# Approximate values from a learned model for materials that may not exist (not calculations)

* CoBiSiO₄ (Imma, No. 74): ML-HSE06 predicted band gap 1.63 eV
* NaSbSe₂ (Fd3̄m, No. 227): ML-HSE06+D3 predicted band gap 1.52 eV
* MgZnBeO₃ (R3̄m, No. 166): ML-HSE06 predicted band gap 4.78 eV
* HfTi2S6 (Pnma): ML-HSE06 predicted band gap 1.13 eV
* AsSeAt (P3m1, No. 156): ML-HSE06 predicted band gap 1.14 eV
* K₄BaU₃O₁₂ (Im3̄m, No. 229): ML-HSE06 predicted band gap 3.91 eV
* GeNb₂O₇ (Cm, No. 8): ML-G0W0 with spin-orbit coupling predicted band gap 4.12 eV
* ordered ZnTe₀.₈S₀.₂ (Imm2, No. 44): ML-DD-r2SCANH with spin-orbit coupling predicted band gap 2.06 eV
* SnAu₂SiSe₄ (I222, No. 23): ML-HSE06 predicted band gap 1.46 eV
* garnet-type Li₃Sm₃Te₂O₁₂: ML-HSE06 (remark: 4f levels left out) predicted band gap 5.22 eV
* LaSn₃P₃ (C2/m, No. 12): ML-HSE06 predicted band gap 0.00 eV
* (NF₃)(SF₄) (R3m, No. 160): ML-HSE06+D3 predicted band gap 8.32 eV
* Cd5(AsO4)3(O2) (P63/m): ML-HSE06 predicted band gap 0.44 eV
* ordered GeTe₀.₅S₀.₅ (R3̄m, No. 166): ML-G0W0 with spin-orbit coupling predicted band gap 0.37 eV
* Cu₂MgGa₂S₅ (Cm, No. 8): ML-GW (G₀W₀@r2SCAN) predicted band gap 1.38 eV
* C₂₈H₃₀MnS₄O₈ (P1̄, No. 2): ML-HSE06 predicted band gap 2.93 eV